Properties predicted by machine learning for real and hypothetical materials.

triclinic Pd4Sc9Hg4Ga10 (space group P-1, no. 2) | ML-r2SCAN+rVV10 | formation energy: -0.67 eV per atom